Pr2Re3B6 [C2/c, no. 15] / ML-DFT (r2SCAN) / K0 213 GPa